Formula	Space group	System	Theory	Remark	Result
Mn2PtRh	Pmmm	V_Mn^× defect, manganese chemical potential at its upper limit	ML-r2SCAN	-	ΔEf 2.53 eV
Ge5Rh3Y2	C2/c	(20-1) slab	ML-RPBE	-	*OH adsorption energy ΔE from RPBE -0.76 eV
PbLaCuS3	Pnma	Mg on La's site, in the growth that favours it most	ML-r2SCAN with HSE06 band edges	further charges may be stable	formation energy (EF = Eg/2) 0.57 eV
Lu2O12Te2UY	I4_1/a	-	ML-HSE06	-	electronic dielectric constant 4.47